Approximate values: calculated results with some random noise added.

In the case of the AuCu3/c-BN(001) interface (remark: this method failed its lab check), the φBp from approximate r2SCAN with HSE06 band edges is 2.1 eV.
Estimated reversible work per unit area to separate the interface into two free surfaces for Pb(111)/Ni2B(101) (approximate r2SCAN+rVV10): about 2.54 J m-2.
For interfacial Fe occupying Al or In lattice sites in the In0.5Al0.5As/InP(001) heterostructure (1.43×10¹⁴ per cm²), approximate DFT-r2SCAN gives the E_seg (relative to bulk In0.5Al0.5As) as -0.09 eV.
In the approximate DFT-HSE06 description of interfacial Sn occupying Al or Ga lattice sites in the Al0.25Ga0.75N/GaN(0001) heterostructure (2.85×10¹⁴ per cm²), the E_seg (relative to bulk GaN) is about 0.1 eV.
Going by approximate DFT-HSE06, the complex binding energy for neutral pair from neutral constituents (positive = bound) for silicon substituting for germanium adjacent to the germanium vacancy in tetragonal GeO2 (remark: the host may rearrange around Si_Ge–v_Ge(0); Si_Ge–v_Ge can rearrange into a lower defect; v_Ge(0) can rearrange into a lower defect; the host may rearrange around v_Ge(0); v_Ge can rearrange into a lower defect) should be 0.09 eV.
Modelling the Rh Σ3(111) GB with interstitial H at site 1 with approximate LDA (Quantum ESPRESSO, on a learned potential's structure, grain ang: 16, mesh ang: 48), one finds that the E_seg per defect is about 0.3 eV.
The approximate DFT-r2SCAN result for the migration barrier in the (0 0 1) plane of aluminum hopping between interstitial positions in hexagonal BN (P6_3/mmc, 1+ charge state) is about 0.4 eV.
[approximate DFT-HSE06] The interface segregation energy E_seg with respect to bulk Si for Sb_Si at the GaP/Si(001) heterointerface (1.69×10¹⁴ per cm²) is about 0.06 eV.
Density functional theory with approximate DFT-r2SCAN puts the interface segregation energy E_seg with respect to bulk Ge for O_i at the GaAs/Ge(001) heterointerface (1.55×10¹⁴ per cm²) (remark: a nearly equal site gives another shift) at -0.13 eV.
In the approximate r2SCAN+rVV10 with HSE06 band edges description of a Ga2O3(10-11) (R-3c)/MgGeO3(110) (C2/c) junction, the electron barrier from MgGeO3 into Ga2O3 is 0.11 eV.
The approximate r2SCAN+rVV10 with HSE06 band edges electron barrier from PtS2 into WSi2N4 for WSi2N4 on PtS2 is 1.46 eV.
According to approximate DFT-r2SCAN, the ΔE (substituting for Si in Si atomic layer 2, relative to the main interface site) for Ge on (111) Si with Se substitution for either Ge or Si at the interface (1.95×10¹⁴ per cm²) equals 0.05 eV.
In the approximate HSE06+SOC description of CdS/Cd0.6875Hg0.3125S, strained to ZnSe (001), the hole barrier from CdS into Hg0.3125Cd0.6875S is -0.14 eV.
Here the Q (diffusion) for vacancy-assisted diffusion of substitutional tungsten on rhodium sites in Rh is given by approximate DFT-r2SCAN as about 4.00 eV.
In approximate DFT-HSE06, the complex binding energy for neutral pair from neutral constituents (positive = bound) associated with boron substituting for silicon adjacent to carbon substituting for silicon in zinc-blende SiGe (an ordered alloy) (remark: B_Si–C_Si(-1) can rearrange into a lower defect; B_Si(-1) can rearrange into a lower defect; C_Si(0) can rearrange into a lower defect) is 0.39 eV.
For the valence band offset (barrier for holes from 4H-SiC into Nb0.6Ta0.4O2.5) of a-Nb0.6Ta0.4O2.5/4H-SiC (remark: a learned potential made the glass), approximate r2SCAN with hybrid band edges yields about 1.89 eV.
